Surrogate-model predictions

compound; theory; remark; work of separation [J/m²]
film of cubic ZrMo2(100) on orthorhombic Ti9Se2(010); ML-r2SCAN+rVV10; -; 3.35
R-3m RbLuSe2(0001) on I4/mmm Ba2ZrO4(110); ML-r2SCAN+rVV10; -; 0.21
film of tetragonal HfO2(001) on cubic ZnAl2O4(100); ML-r2SCAN+rVV10; -; 2.93
film of B2 HoRh(111) on cubic HoTl(110); ML-r2SCAN+rVV10; -; 2.72
film of cubic BaMoO3(111) on tetragonal TiAl(101); ML-r2SCAN+rVV10; -; 3.33
film of tetragonal MnGa(001) on rock-salt KI(100); ML-r2SCAN+rVV10; this method failed a lab check: work of separation; 0.34
film of cubic SrHg(100) on monoclinic NdSe2(100); ML-r2SCAN+rVV10; this method failed a lab check: work of separation; 1.31
film of hexagonal Ti(10-10) on CsCl-type TbZn(110); ML-r2SCAN+rVV10; -; 3.11
film of cubic MgPd(111) on hexagonal MgTe(10-10); ML-r2SCAN+rVV10; this method failed a lab check: work of separation; 1.48
film of cubic CdSe(110) on orthorhombic RuSb2(010); ML-r2SCAN+rVV10; -; 0.95
film of B2 TbMg(100) on hexagonal Ta5N6(0001); ML-r2SCAN+rVV10; -; 3.04
film of AlB2-type YbSi2(10-11) on L21 Co2FeAl(110); ML-r2SCAN+rVV10; -; 3.14
film of rhombohedral Bi4Se3(0001) on orthorhombic Cu2GeTe3(101); ML-r2SCAN+rVV10; -; 0.48
film of hexagonal Mg(10-10) on hexagonal Cr2AlC(0001); ML-r2SCAN+rVV10; -; 2.92
film of orthorhombic BaI2(001) on rhombohedral NaNO3(0001); ML-r2SCAN+rVV10; -; 0.46
film of fcc Rh(100) on cubic NiMnSb(111); ML-r2SCAN+rVV10; -; 4.56